According to ML-r2SCAN+rVV10, CoAl(110) deposited on rock salt-type LiF(110) (remark: this method failed a lab check) has a work of separation of 0.6 J/m².
At the ML model of a learned potential level, Si0.82Mg0.18O1.05N0.52 glass shows a density of 2.6 g/cm³.